Estimated by a model fitted to DFT

estimated r2SCAN+rVV10 run on Co₂MnSn(100) [Fm3̄m] deposited on TiB(001) [Pnma] finished: work of separation = 5.27 J/m²
estimated r2SCAN+rVV10 run on Fe(110)/C-terminated Ti₃AlC(001) (remark: this method has passed no lab check, and failed one on pairs that react) finished: work of separation = 4.01 J/m²
estimated r2SCAN+rVV10 run on Pt(111) [Fm3̄m] deposited on NdNbO₄(010) [C2/c] (remark: this method failed a lab check: work of separation) finished: work of separation = 1.03 J/m²
estimated r2SCAN+rVV10 run on Os(0001) [P6₃/mmc] deposited on ZnSiO₃(100) [C2/c] (remark: this method failed a lab check: work of separation) finished: work of separation = 1.35 J/m²
estimated r2SCAN+rVV10 run on NiSb₂(101) [Pnnm] deposited on TaB₂(101̄2) [P6/mmm] finished: work of separation = 2.35 J/m²
estimated r2SCAN+rVV10 run on ZrTe(101̄1) [P6̄m2] deposited on In(001) [I4/mmm] finished: work of separation = 1.86 J/m²
estimated r2SCAN+rVV10 run on BiVO₄(010) [C2/c] deposited on GeSb₂Te₄(0001) [R3̄m] finished: work of separation = 0.31 J/m²
estimated r2SCAN+rVV10 run on Sr(111) on LaPO4(001) (monazite structure) (remark: this method failed a lab check: a work of adhesion's change between two substrates) finished: work of separation = 0.88 J/m²
estimated r2SCAN+rVV10 run on P-3m1 SiTe2(0001) on Fm-3m Na2S(110) (remark: this method failed a lab check: work of separation) finished: work of separation = 0.29 J/m²
estimated r2SCAN+rVV10 run on B₁₃C₂(0001) [R3̄m] deposited on KLaTe₂(0001) [R3̄m] (remark: this method failed a lab check: work of separation) finished: work of separation = 0.4 J/m²
estimated r2SCAN+rVV10 run on TiSi(001) [Pnma] deposited on K₂Se₃(110) [Cmc2₁] (remark: this method failed a lab check: work of separation) finished: work of separation = 1.39 J/m²
estimated r2SCAN+rVV10 run on ZrGe(001) [Pnma] deposited on Mo₂C(101) [Pbcn] finished: work of separation = 3.69 J/m²
estimated r2SCAN+rVV10 run on I41/amd Mo2N(100) on P-3m1 SrMg2As2(0001) (remark: this method failed a lab check: work of separation) finished: work of separation = 1.47 J/m²
estimated r2SCAN+rVV10 run on Pnma SrCaSn(100) on I-42m Cu2ZnGeS4(103) finished: work of separation = 1.51 J/m²
estimated r2SCAN+rVV10 run on LaLuO₃(001) [Pnma] deposited on BaZnF₄(010) [Cmc2₁] finished: work of separation = 1.05 J/m²
estimated r2SCAN+rVV10 run on Re(0001) [P6₃/mmc] deposited on BeSe(111)A [F4̄3m] (remark: this method failed a lab check: work of separation) finished: work of separation = 1.96 J/m²
estimated r2SCAN+rVV10 run on Ta₂O₅(100) [C2/c] deposited on GaP(110) [F4̄3m] finished: work of separation = 0.38 J/m²
estimated r2SCAN+rVV10 run on ThN(111) [Fm3̄m] deposited on La₂O₂Se(0001) [P3̄m1] (remark: this method failed a lab check: work of separation) finished: work of separation = 1.33 J/m²
estimated r2SCAN+rVV10 run on Sb(0001) [R3̄m] deposited on SrBi₂Ta₂O₉(100) [Cmc2₁] (remark: this method failed a lab check: work of separation) finished: work of separation = 0.36 J/m²
estimated r2SCAN+rVV10 run on Ca₄P₂O(001) [I4/mmm] deposited on CaCrO₄(110) [I4₁/amd] finished: work of separation = 0.73 J/m²
estimated r2SCAN+rVV10 run on C2/m Ni3Sn4(001) on Pmmn Ag3Sn(100) finished: work of separation = 1.64 J/m²
estimated r2SCAN+rVV10 run on Fm-3m KI(100) on Pm-3m RbHgF3(100) finished: work of separation = 0.71 J/m²
estimated r2SCAN+rVV10 run on I41/amd WB(001) on Fm-3m Cs2PtCl6(100) (remark: this method failed a lab check: work of separation) finished: work of separation = 0.23 J/m²
estimated r2SCAN+rVV10 run on PtCoO₂(011̄2) [R3̄m] deposited on BaPd(010) [Cmcm] finished: work of separation = 1.55 J/m²